Estimated by a model fitted to DFT

According to estimated HSE, Hf on Al's site next to interstitial vanadium (V, which isn't a vacancy) in theta-Al2O3 (C2/m) has a binding energy E_b (positive means attraction) for neutral defects of 1.31 eV.
According to ML-estimated HSE06, the Mn_Si-Sn_C complex in 4H-SiC (P63mc) has a E_B (neutral) of 0.88 eV.
According to ML-estimated HSE06, a Ba_Hf substitution next to a Fe_i interstitial in o-HfO2 (Pca21) has a binding energy of the pair in charge state +2 of 1.64 eV.
At the surrogate HSE06 level, Cu hopping via vacancies in Si (Fd-3m) (diamond-cubic, on Si's site, paired with a vacancy of Si, charge 0) shows a diffusion barrier of 1.13 eV.